Machine-learning estimates, not calculations

{"compound": "fergusonite GdNbO4(110) on a fluorite CaF2(111) substrate", "method": "ML-predicted r²SCAN+rVV10", "work of interfacial separation [J/m2]": 0.8}
{"compound": "hexagonal GaS(0001) on an orthorhombic Y3TaO7(110) substrate", "method": "ML-predicted r²SCAN+rVV10", "work of interfacial separation [J/m2]": 0.5}
{"compound": "CrB-type TaB(001) on an orthorhombic PdSi(101) substrate", "method": "ML-predicted r²SCAN+rVV10", "work of interfacial separation [J/m2]": 4}
{"compound": "cubic ThN(100) on a cubic Cs2SnCl6(111) substrate", "method": "ML-predicted r²SCAN+rVV10", "remark": "this method failed a lab check: work of separation", "work of interfacial separation [J/m2]": 1.9}